Estimates, from a fitted model

# ML-estimated band gap energy [eV]; ML-estimated volume per atom [Å³]; ML-estimated static dielectric constant
Ba1.27Eu0.001Cl0.729I, 2.13, 38.5, 7.8
AgNd0.95Sn0.05O2, 3.40, 17.52, 12.6
P-3m1 Cs3Bi1.5Sb0.5Br9, 2.48, 38.5, 12.3
Li0.89Zn0.1Ge1.9Ga0.11As3, 1.10, 22.8, 13.7
LiVCu3Se4, 1.49, 20.8, 7.8
GdTlS2, 2.19, 26.2, 23.0
Ca1.024Fe0.7H2.447Cl, 2.54, 13.37, 8.9
CsYSe1.5S0.5, 3.19, 31.2, 11.0
CuBiPtTe3, 0.17, 26.0, 29.7
Na2Sn2Zn3S8, 2.76, 23.9, 8.6
Cl2ORb4, 2.83, 33.5, 7.8
Yb0.4In0.6O, 1.68, 15.23, 21.3
Ba3As6O6N8, 3.76, 15.66, 10.7
Cs2MgPtCl6, 2.73, 28.2, 5.9
Pnma P1.74Bi0.26S3, 2.24, 23.3, 12.7
BaDyNiSe3, 1.31, 25.0, 14.8
Cs2.9Rb0.1As5O9, 3.81, 22.0, 7.9
Cs0.96Rb0.04CuBr3, 1.71, 31.2, 8.1
In2FeS2.7Se1.3, 1.34, 23.9, 11.5
RbCaO, 1.79, 31.0, 8.7
RbGaSe2, 2.71, 30.2, 8.3
PbEuO2Br, 2.33, 20.3, 16.2
K1.6Rb0.4O, 2.78, 22.0, 9.4
Ga6NiPb4S14, 2.09, 23.0, 20.5
Tb4InSbS9, 2.06, 22.4, 20.2
Ca0.1Sn0.9S, 1.21, 24.6, 41.2
Ba2InAsSe5, 2.01, 29.0, 18.7
B0.4Ga0.6N, 4.36, 9.59, 9.8
Eu2MnSi2Te6O, 1.31, 29.6, 12.6
Cs2FeAg3S4, 1.61, 26.3, 9.7
Y5IO7, 4.96, 16.18, 13.4
Cs2Ba3(As2O7)2, 4.72, 18.63, 9.2